Machine-learning estimates, not calculations

## monoclinic ZrO2 (space group P21/c), Si on Zr's site next to interstitial Ni
ML-predicted HSE06 results
remark: shallow levels aren't counted
transition level above valence band (+3/+2): 1.07 eV